These calculated values have been blurred a little, so none is exact

hafnium dioxide [Pca21], Mo interstitial migration, polar orthorhombic, q = +2 by approximate r2SCAN (remark: If the spin changes on the way, to 2 unpaired electrons, the barrier in r2SCAN could be as low as 2.79 eV; If the spin changes on the way, to 2 unpaired electrons, the barrier in HSE06 could be as low as 2.98 eV) => E_mig along [1 0 0] 2.29 eV